Rough figures, taken from calculations and perturbed at random

[approximate HSE] MgO, vacancy–Ga defect pair (Vac(Mg)–Ga(Mg)): binding energy (positive if they attract) (Ga_Mg(+1) + v_Mg(0) → Ga_Mg–v_Mg(+1)) = 0.06 eV
[approximate HSE] 4H-SiC, vacancy–B defect pair (Vac(C)–B(Si)): binding energy (positive if they attract) (Fermi level at the valence band's top) = 2.26 eV
[approximate HSE] α-quartz GeO₂ in P3₁21, #152, Y–P defect pair (Y(Ge)–P(Ge)) (remark: Y_Ge can rearrange into a lower defect): binding energy (positive if they attract) (P_Ge(+1) + Y_Ge(0) → P_Ge–Y_Ge(+1)) = 1.21 eV
[approximate HSE] β-Ga2O3 in C2/m, C on O's site next to N on O's site: binding energy (positive if they attract) (C_O(0) + N_O(-1) → C_O–N_O(-1)) = 1.78 eV
[approximate HSE] monoclinic HfO₂, Nb–C defect pair (Nb(Hf)–C(O)): binding energy (positive if they attract) (C_O(+3) + Nb_Hf(+1) → C_O–Nb_Hf(+4)) = 0.07 eV
[approximate HSE] beta-Si₃N₄, H–P defect pair (Hᵢ–P(Si)): binding energy (positive if they attract) (P_Si(+1) + H_i(+1) → P_Si–H_i(+2)) = -0.64 eV
[approximate HSE] sinoite (Si₂N₂O), N–F defect pair (N(O)–F(O)) (remark: F_O–N_O(-2) has rearranged away from the named sites): binding energy (positive if they attract) (F_O(-1) + N_O(-1) → F_O–N_O(-2)) = -0.29 eV
[approximate HSE] CaF2 in Fm-3m, In migration by the interstitial mechanism, fluorite-type, charge +1 (remark: r2SCAN's barrier changed by -0.34 eV from the smaller supercell to the larger, so it may not be converged in the cell's size): migration barrier (in all three dimensions) = 1.78 eV